Learned estimates of DFT results for known or invented materials (not first-principles results):

1. Mn4Cu2Sn14Pt7 [P-31m], neutral Cu vacancy, Cu-rich: ML-r2SCAN meta-GGA ΔEf 0.5 eV